Rough figures, taken from calculations and perturbed at random

Compound, System, Method, Result
polar orthorhombic HfO2, nearest-neighbor pair of Ta in place of one Hf atom and a La_Hf substitution, approximate HSE06, energy released by the reaction La_Hf(-1) + Ta_Hf(0) → La_Hf–Ta_Hf(-1) -0.01 eV
4H-SiC, P substituting for C as a nearest neighbour of a single Ti atom replacing Si, approximate HSE06, binding energy for all-neutral constituents 1.1 eV